| Compound | Theory | ρ$_{mass}$ [g cm⁻³] |
|---|---|---|
| amorphous Mg61As39 oxide | an ML model of a learned potential | 3.47 |
| amorphous C14Se65Te21 | an ML model of a learned potential | 4.31 |
| Ga$_{0.06}$Ge$_{0.06}$Se$_{0.88}$ glass | an ML model of a learned potential | 4.13 |
| amorphous Al55Si45 oxynitride with 20% N | an ML model of a learned potential | 2.74 |
| tantalum silicon magnesium oxynitride glass (Si/(Ta+Si+Mg) = 0.24, Mg/(Ta+Si+Mg) = 0.16, N/(N+O) = 0.4) | an ML model of a learned potential | 6.09 |
| amorphous Te16Ga12Se56S16 | an ML model of a learned potential | 4.34 |
| amorphous Mg48Si36La16 oxynitride with 34% N | an ML model of a learned potential | 3.68 |
| Ge$_{0.34}$Si$_{0.16}$Se$_{0.36}$S$_{0.14}$ glass | an ML model of a learned potential | 3.70 |
| Si$_{0.55}$Sr$_{0.4}$La$_{0.05}$O$_{1.575}$ glass | an ML model of a learned potential | 3.51 |
| amorphous Si25Ga3S72 | an ML model of a learned potential | 1.79 |
| As$_{0.26}$Te$_{0.74}$ glass | an ML model of a learned potential | 5.62 |
| Mg$_{0.53}$Al$_{0.36}$Ti$_{0.11}$O$_{1.29}$ glass | an ML model of a learned potential | 3.08 |
| Al$_{0.41}$Si$_{0.37}$Mg$_{0.17}$Sr$_{0.05}$O$_{1.575}$ glass | an ML model of a learned potential | 2.71 |
| Ga$_{0.07}$Si$_{0.16}$Te$_{0.77}$ glass | an ML model of a learned potential | 4.93 |
| silicon yttrium strontium oxynitride glass (Y/(Si+Y+Sr) = 0.35, Sr/(Si+Y+Sr) = 0.07, N/(N+O) = 0.08) | an ML model of a learned potential | 3.59 |
| amorphous Sb45Y28Ta23Sr4 oxide | an ML model of a learned potential | 5.37 |